The ML-estimated band gap of Ge0.81Sn0.19 takes the value 0.47 eV.
The ML-estimated Debye temperature of Ca3SiNi2 takes the value 319 K.
The ML-estimated Debye temperature of ScAlBi2 (Cmcm) takes the value 201 K.
The ML-estimated Debye temperature of KSbSe6 takes the value 159 K.